# Approximate values from a learned model for possibly hypothetical materials

Task: estimate the ML-r²SCAN result for RuAuIn₄ intermetallic (P4/mmm, tetragonal).
Answer: B_0 93 GPa